the BaTiO3–PbSn0.5Zr0.5O3 heterointerface, (001) orientation, at the in-plane lattice constant of Y0.5Bi0.5Sc0.5Lu0.5O3 was studied in an ML model of a dielectric-dependent hybrid + SOC (remark: this method failed a lab check), where its band offset CBM(PbZr0.5Sn0.5O3) − CBM(BaTiO3) equals 0.55 eV.

Within an ML model of a dielectric-dependent hybrid + SOC, SrZr0.5Sn0.5O3/Sr0.5Pb0.5ZrO3 on PbSnO3(001) (remark: this method failed a lab check) is found to have a band offset CBM(Sr0.5Pb0.5ZrO3) − CBM(SrZr0.5Sn0.5O3) of -1.04 eV.

the Ca0.5Ba0.5HfO3–PbTiO3 heterointerface, (001) orientation, at the in-plane lattice constant of La0.5Bi0.5Sc0.5Lu0.5O3 was studied in an ML model of a dielectric-dependent hybrid + SOC (remark: this method failed a lab check), where its band offset CBM(PbTiO3) − CBM(Ba0.5Ca0.5HfO3) equals -2.21 eV.

Within an ML model of a dielectric-dependent hybrid + SOC, the PbTiO3–NaNb0.75Ta0.25O3 heterointerface, (001) orientation, at the in-plane lattice constant of PrScO3 (remark: this method failed a lab check) is found to have a band offset CBM(NaTa0.25Nb0.75O3) − CBM(PbTiO3) of -0.12 eV.

the β-Al1.25In0.25Ga0.5O3–β-Ga1.5Al0.5O3 heterointerface, (010) orientation, at the in-plane lattice constant of β-Al0.25Ga1.75O3 was studied in an ML model of a dielectric-dependent hybrid + SOC (remark: this method failed a lab check), where its band offset CBM(β-Al0.5Ga1.5O3) − CBM(β-Al1.25In0.25Ga0.5O3) equals -0.25 eV.

the β-Ga0.5Al1.5O3–β-In0.25Al0.75GaO3 heterointerface, (−201) orientation, at the in-plane lattice constant of β-Al1.25In0.5Ga0.25O3 was studied in an ML model of a dielectric-dependent hybrid + SOC (remark: this method failed a lab check), where its band offset CBM(β-Al0.75In0.25GaO3) − CBM(β-Al1.5Ga0.5O3) equals -0.64 eV.

Within an ML model of a dielectric-dependent hybrid + SOC, the PbSnO3–SrTiO3 heterointerface, (001) orientation, at the in-plane lattice constant of Na0.5Ag0.5SbO3 (remark: this method failed a lab check) is found to have a band offset CBM(SrTiO3) − CBM(PbSnO3) of -0.06 eV.

Within an ML model of a dielectric-dependent hybrid + SOC, the β-Al1.25In0.25Ga0.5O3–β-Ga1.25Al0.75O3 heterointerface, (001) orientation, at the in-plane lattice constant of β-Al0.5In0.5GaO3 (remark: this method failed a lab check) is found to have a band offset CBM(β-Al0.75Ga1.25O3) − CBM(β-Al1.25In0.25Ga0.5O3) of -0.08 eV.